crystal, symmetry, case, method, remark, result
trigonal KAl3Si2F18, "P-3m1, No. 164", "Al vacancy migration, ion charge: 1, path: the easiest", ML-r²SCAN on a learned potential's paths, -, migration energy 1.95 eV
Im-3m W(110) on Amm2 La4O4Se3(110), -, -, ML-r²SCAN+rVV10, this method failed a lab check, work of separation W_sep 2.16 J/m²
tetragonal Y2MgPd, "P4/mmm, No. 123", -, ML-r2SCAN meta-GGA, -, ω_p 4.09 eV
amorphous B0.5Ti0.5O1.07N0.46 on monolayer MoTe2, -, -, ML-r²SCAN with hybrid band edges, a learned potential made the glass; this method failed a lab check, electron tunneling barrier 0.33 eV
cubic Mn2OsGa(100) surface, "F-43m, No. 216", -, ML-r2SCAN meta-GGA, -, workfunction 3.92 eV
monoclinic MnPd4Al, "C2/m, No. 12", -, ML-r2SCAN meta-GGA, -, ω_p 4.67 eV
Si0.9375Ge0.0625/GaAs0.75Sb0.25 on Ge(110), -, -, ML-HSE06 + SOC, this method failed a lab check, conduction band lineup (GaAs0.75Sb0.25 measured from Si0.9375Ge0.0625) 0.41 eV
cubic ordered Ga0.75Al0.25P, "P-43m, No. 215", Fe_Ga, "an ML model of the study of a defect (r²SCAN, against HSE06's band edges)", further charges may be stable, ΔE_f of the defect at midgap under optimal growth conditions for its formation 1.39 eV
"InP0.875As0.125/In0.1875Ga0.8125As0.25Sb0.75 interface, (001) orientation, at the in-plane lattice constant of GaSb", -, -, ML-HSE06 + SOC, this method failed a lab check, valence band lineup (InAs0.125P0.875 measured from In0.1875Ga0.8125As0.25Sb0.75) -0.69 eV
monoclinic Sb2O3(SeO3)2, "C2/m, No. 12", -, ML-r2SCAN meta-GGA, -, high-frequency dielectric constant 3.71
triclinic TbY2GaRh2, "P1, No. 1", -, ML-GGA-PBEsol, 4f levels left out, predicted energy gap 0.00 eV
tetragonal Sr2SnO4 (strontium orthostannate), "I4/mmm, No. 139", evaluated at temperature T = 300 K, ML-r2SCAN meta-GGA, -, k_L (no isotope scattering) 3.6 W/(m K)
monoclinic BaAsS3, "P2_1/c, No. 14", -, ML-r2SCAN meta-GGA, -, optical dielectric constant calculated with r2SCAN 4.80
amorphous SiO2/HfO2 interface modified by an oxide layer of 75 at.% Lu and 25 at.% Po on a cation basis, -, -, ML-r2SCAN meta-GGA, a learned potential made the glass; this method failed a lab check; the HfO2 is largely crystalline, gate threshold voltage shift -0.614 V
monoclinic Ca3ZrSi2O9, "P2_1/c, No. 14", Ta_Zr, ML-r²SCAN with HSE06 band edges, further charges may be stable, transition level ε(0/+) measured from the VBM 4.84 eV
Fm-3m LiCl(100) on I4/mmm Ca4Sb2O(001), -, -, ML-r²SCAN+rVV10 with HSE06 band edges, -, valence band lineup (LiCl measured from Ca4Sb2O) -4.33 eV